Compound	Symmetry	Theory	Onset of direct absorption at 10 per μm [eV]
W₃Tl₂Te₇I₆	#157	ML-r2SCAN+rVV10 shifted to the HSE06 gap	1.9
Ni₄TiRb₂O₉	#64	ML-r2SCAN+U shifted to the HSE06 gap	2.6
Ra₇Li₇AgSb₈PbCl₄₈	#15	ML-r2SCAN+rVV10 shifted to the HSE06 gap	4.3
ordered Cs₂K₀.₅Rb₀.₅CoH₆	#71	ML-r2SCAN+U shifted to the HSE06 gap	5.3
Cs2Rb2SiGeTe4S2	P-1	ML-r2SCAN shifted to the HSE06 gap	3.0
CsGa3Te2S8	P63/mmc	ML-r2SCAN+rVV10 shifted to the HSE06 gap	2.8
Li2PbZnF6	R3	ML-r2SCAN+U shifted to the HSE06 gap	6.5
Mo₂ScP₃O₁₅	#216	ML-r2SCAN shifted to the HSE06 gap	4.3
Cs₆Se₂O	#164	ML-r2SCAN shifted to the HSE06 gap with spin–orbit coupling	3.3
Se₁₃H₁₂S₂	#18	ML-r2SCAN+rVV10 shifted to the HSE06 gap	3.1
VRaSbO₆	#163	ML-r2SCAN shifted to the HSE06 gap	3.7
Nb₃IrP₆O₂₄	#146	ML-r2SCAN shifted to the HSE06 gap	2.6